Estimates for ideal, clean interfaces

1. Fm-3m Co2MnSi(110)/P63mc PbI2(0001) interface: ML-predicted r2SCAN+rVV10 (remark: this method failed a lab check: work of separation) work of separation per unit area 0.46 J/m2
2. Pt(111)/MoSi-ended A15-type Mo3Si(001): ML-predicted r2SCAN+rVV10 (remark: this method has passed no lab check, and failed one on pairs that react) interface separation energy 4.85 J/m2
3. P6/mmm YbSi2(11-20) on Pm-3n V3Sb(100): ML-predicted r2SCAN+rVV10 work of separation per unit area 2.73 J/m2
4. P-43m Cu3TaS4(110)/Fddd BaAu2P4(001) interface: ML-predicted r2SCAN+rVV10 work of separation per unit area 0.89 J/m2
5. Cmce Ga(111)/F-43m ZnTe(110) interface: ML-predicted r2SCAN+rVV10 (remark: this method failed a lab check: work of separation) work of separation per unit area 0.73 J/m2
6. Fm-3m Pt(111)/P-4m2 AlInP2(100) [zincblende (110)] interface: ML-predicted r2SCAN+rVV10 (remark: this method failed a lab check: work of separation) work of separation per unit area 3.21 J/m2
7. C2/m Ni3Sn4(100) on Amm2 BaTiO3(100): ML-predicted r2SCAN+rVV10 (remark: this method failed a lab check: work of separation) work of separation per unit area 1.47 J/m2
8. Pm-3n W(111)/P63/mcm Ti5Si3(0001) interface: ML-predicted r2SCAN+rVV10 work of separation per unit area 5.42 J/m2
9. I4/mmm La2BiO2(101)/Fddd Sc2S3(001) interface: ML-predicted r2SCAN+rVV10 (remark: this method failed a lab check: work of separation) work of separation per unit area 0.99 J/m2
10. Fm-3m LaTe(100)/Fm-3m SrSe(100) interface: ML-predicted r2SCAN+rVV10 (remark: this method failed a lab check: work of separation) work of separation per unit area 0.98 J/m2
11. Pm-3m YZn(111)/P3121 GeO2(10-11) interface: ML-predicted r2SCAN+rVV10 (remark: this method failed a lab check: work of separation) work of separation per unit area 3.14 J/m2
12. Pnnm Zr2Se(010)/I4/mcm CoSn2(100) interface: ML-predicted r2SCAN+rVV10 work of separation per unit area 2.28 J/m2
13. Fm-3m Co(111)/Pnma IrGe(101) interface: ML-predicted r2SCAN+rVV10 work of separation per unit area 3.66 J/m2
14. F-43m InP(110)/Fm-3m Rb2Te(110) interface: ML-predicted r2SCAN+rVV10 work of separation per unit area 0.52 J/m2
15. P4/mmm CoPt(100)/P63/mmc Cd(10-10) interface: ML-predicted r2SCAN+rVV10 work of separation per unit area 2.81 J/m2
16. Fm-3m Ni(111)/Pnma Nb2C(100) interface: ML-predicted r2SCAN+rVV10 work of separation per unit area 3.59 J/m2
17. P4/nmm ThOS(001) on Pnma Sb2S3(101): ML-predicted r2SCAN+rVV10 work of separation per unit area 0.54 J/m2
18. Pm-3m BaMoO3(110) on P6422 TaSi2(10-10): ML-predicted r2SCAN+rVV10 work of separation per unit area 2.05 J/m2
19. Pm-3m YAg(110)/R-3m BaTiF6(01-12) interface: ML-predicted r2SCAN+rVV10 (remark: this method failed a lab check: work of separation) work of separation per unit area 1.32 J/m2
20. Im-3m Cr(110) on P63/mmc SrCuAs(10-10): ML-predicted r2SCAN+rVV10 (remark: this method failed a lab check: work of separation) work of separation per unit area 1.69 J/m2
21. P42/mnm MoO2(100)/P4/nmm CuMnAs(100) interface: ML-predicted r2SCAN+rVV10 work of separation per unit area 1.3 J/m2
22. P213 PtAl(111)/P63/mmc Ti(10-11) interface: ML-predicted r2SCAN+rVV10 work of separation per unit area 4.74 J/m2
23. Fd-3m ZnRh2O4(110)/Fm-3m LiI(110) interface: ML-predicted r2SCAN+rVV10 work of separation per unit area 1.46 J/m2
24. P-4m2 CdZnTe2(112) [zincblende (110)]/P42/mnm MgF2(110) interface: ML-predicted r2SCAN+rVV10 work of separation per unit area 0.53 J/m2